Estimates for ideal, clean interfaces

ML-estimated r²SCAN+rVV10 gives a tetragonal FeNi(100)/tetragonal Mo<sub>5</sub>Si<sub>3</sub>(100) junction a W<sub>sep</sub> of 4.8 J m⁻².
ML-estimated r²SCAN+rVV10 predicts that a cubic V<sub>3</sub>Ge(100)/tetragonal InBi(001) junction has a W<sub>sep</sub> of 1.91 J m⁻².
ML-estimated r²SCAN+rVV10 predicts that a tetragonal TaRu(111)/body-centered cubic Li(110) junction has a W<sub>sep</sub> of 2.83 J m⁻².
ML-estimated r²SCAN+rVV10 predicts that a tetragonal CuInSe<sub>2</sub>(103)/loellingite FeAs<sub>2</sub>(010) junction has a W<sub>sep</sub> of 0.9 J m⁻².
ML-estimated r²SCAN+rVV10 gives a cubic BaSnO<sub>3</sub>(110)/polar orthorhombic ZrO<sub>2</sub>(110) junction a W<sub>sep</sub> of 1.76 J m⁻².
ML-estimated r²SCAN+rVV10 predicts that an orthorhombic RuB<sub>2</sub>(100)/tetragonal YSi<sub>2</sub>(103) junction has a W<sub>sep</sub> of 2.61 J m⁻².
ML-estimated r²SCAN+rVV10 gives a face-centered cubic Al(100)/B2 SmRh(100) junction a W<sub>sep</sub> of 4.19 J m⁻².
ML-estimated r²SCAN+rVV10 predicts that a GdFeO3-type SrRuO<sub>3</sub>(100)/cubic TaC(100) junction has a W<sub>sep</sub> of 2.07 J m⁻².
ML-estimated r²SCAN+rVV10 predicts that a body-centered cubic Li(110)/hexagonal VB<sub>2</sub>(10-12) junction has a W<sub>sep</sub> of 2.76 J m⁻².
ML-estimated r²SCAN+rVV10 gives a tetragonal CoPt(100)/cubic RbI(110) junction (remark: this method failed a lab check: work of separation) a W<sub>sep</sub> of 0.68 J m⁻².
ML-estimated r²SCAN+rVV10 gives a tetragonal ZrAl<sub>3</sub>(101)/tetragonal WSi<sub>2</sub>(001) junction a W<sub>sep</sub> of 3.19 J m⁻².
ML-estimated r²SCAN+rVV10 gives a 3C-Ag(111)/orthorhombic Ru<sub>5</sub>Si<sub>3</sub>(010) junction a W<sub>sep</sub> of 2.55 J m⁻².